Estimated by a model fitted to DFT

a film of cubic Bi₂Ir₂O₇(111) on monoclinic TaSb₂(10-1) was studied in estimated r2SCAN+rVV10, where its work of separation W_sep equals 1.44 J m⁻².

Within estimated r2SCAN+rVV10, a film of cubic ZrMo₂(100) on orthorhombic CuTe(001) is found to have a work of separation W_sep of 2.56 J m⁻².

Within estimated r2SCAN+rVV10, a film of hexagonal MoP(0001) on trigonal HfSe₂(0001) (remark: this method failed a lab check: work of separation) is found to have a work of separation W_sep of 1.87 J m⁻².

P6/mmm LaGa2(0001) on Cmc21 Ag5SbS4(010) was studied in estimated r2SCAN+rVV10 (remark: this method failed a lab check: work of separation), where its work of separation W_sep equals 2.35 J m⁻².

Fm-3m LaBi(100) on Fm-3m PrN(100) was studied in estimated r2SCAN+rVV10 (remark: this method failed a lab check: work of separation), where its work of separation W_sep equals 0.79 J m⁻².

Within estimated r2SCAN+rVV10, a film of cubic CuAu₃(110) on monoclinic NiPS₃(001) (remark: this method failed a lab check: work of separation) is found to have a work of separation W_sep of 0.86 J m⁻².

Pm-3n Mo3Ga(110) on Pm-3m Ti3AlN(100) was studied in estimated r2SCAN+rVV10, where its work of separation W_sep equals 3.72 J m⁻².

Within estimated r2SCAN+rVV10, a film of tetragonal Zr₃Te(101) on hexagonal Mg(0001) is found to have a work of separation W_sep of 1.59 J m⁻².

Fm-3m Au(111) on F-43m BN(111)A was studied in estimated r2SCAN+rVV10 (remark: this method failed a lab check: work of separation), where its work of separation W_sep equals 1.77 J m⁻².

Within estimated r2SCAN+rVV10, a film of tetragonal Pa(110) on cubic YbHg(111) is found to have a work of separation W_sep of 2.33 J m⁻².

Within estimated r2SCAN+rVV10, a film of orthorhombic K₂PtS₂(001) on cubic LiI(110) is found to have a work of separation W_sep of 0.25 J m⁻².

P63/mmc YCuO2(11-22) on Pm-3m BaSnO3(100) was studied in estimated r2SCAN+rVV10, where its work of separation W_sep equals 2.08 J m⁻².

a film of tetragonal CaWO₄(001) on rhombohedral InF₃(10-14) was studied in estimated r2SCAN+rVV10, where its work of separation W_sep equals 1.22 J m⁻².

Within estimated r2SCAN+rVV10, a film of orthorhombic SrSn(001) on tetragonal MnIr(101) is found to have a work of separation W_sep of 1.95 J m⁻².

a film of cubic TbMg(110) on hexagonal AlN(11-20) was studied in estimated r2SCAN+rVV10 (remark: this method failed a lab check: work of separation), where its work of separation W_sep equals 1.91 J m⁻².

Within estimated r2SCAN+rVV10, F-43m CdSe(110) on I-42d MgSiAs2(001) is found to have a work of separation W_sep of 0.69 J m⁻².

Within estimated r2SCAN+rVV10, P4/mcc NbTe4(100) on Pm-3n V3Ge(100) is found to have a work of separation W_sep of 2.35 J m⁻².

Within estimated r2SCAN+rVV10, I41/amd YSi2(001) on Fm-3m NaBr(100) (remark: this method failed a lab check: work of separation) is found to have a work of separation W_sep of 0.3 J m⁻².

Within estimated r2SCAN+rVV10, a film of trigonal PdTe₂(0001) on hexagonal Co(10-10) is found to have a work of separation W_sep of 2.06 J m⁻².

Within estimated r2SCAN+rVV10, a film of cubic AcH₂(111) on cubic ZrW₂(111) is found to have a work of separation W_sep of 2.49 J m⁻².

a film of hexagonal TaSi₂(10-10) on orthorhombic Sc₂Te₃(001) was studied in estimated r2SCAN+rVV10 (remark: this method failed a lab check: work of separation), where its work of separation W_sep equals 1.34 J m⁻².

Within estimated r2SCAN+rVV10, a film of cubic Li(111) on hexagonal Na₃P(10-10) (remark: this method failed a lab check: work of separation) is found to have a work of separation W_sep of 0.83 J m⁻².

Within estimated r2SCAN+rVV10, Cu₃Au(111) in contact with C49-structured ZrSi₂(001) (remark: this method has passed no lab check, and failed one on pairs that react) is found to have a work of separation W_sep of 2.66 J m⁻².

Within estimated r2SCAN+rVV10, a film of tetragonal Mn₂Au(103) on cubic TmN(100) (remark: this method failed a lab check: work of separation) is found to have a work of separation W_sep of 2 J m⁻².

Within estimated r2SCAN+rVV10, a film of orthorhombic RuB₂(100) on rhombohedral B₆O(0001) (remark: this method failed a lab check: work of separation) is found to have a work of separation W_sep of 4.09 J m⁻².

Within estimated r2SCAN+rVV10, Fm-3m Pd(100) on Fd-3m Lu2Ti2O7(100) (remark: this method failed a lab check: work of separation) is found to have a work of separation W_sep of 1.08 J m⁻².

a film of hexagonal LiNbO₂(0001) on orthorhombic SnWO₄(010) was studied in estimated r2SCAN+rVV10, where its work of separation W_sep equals 1.23 J m⁻².

a film of cubic Co₂FeGa(100) on orthorhombic CdP₂(100) was studied in estimated r2SCAN+rVV10 (remark: this method failed a lab check: work of separation), where its work of separation W_sep equals 1.81 J m⁻².

Within estimated r2SCAN+rVV10, a film of cubic Ir₃Ge₇(110) on hexagonal TaS₂(0001) is found to have a work of separation W_sep of 1.13 J m⁻².

a film of tetragonal HfSiO₄(110) on rhombohedral BaSiF₆(11-20) was studied in estimated r2SCAN+rVV10, where its work of separation W_sep equals 0.39 J m⁻².

a film of hexagonal Re(0001) on cubic NaCl(100) was studied in estimated r2SCAN+rVV10 (remark: this method failed a lab check: work of separation), where its work of separation W_sep equals 0.37 J m⁻².

Within estimated r2SCAN+rVV10, a film of cubic VH₂(111) on cubic LaPb₃(111) is found to have a work of separation W_sep of 1.35 J m⁻².